Surrogate-model predictions for real and hypothetical materials (not simulated directly).

ML-HSE06 hybrid DFT run on AgNdGeS₄ (Immm) finished: reflectance below the gap = 0.172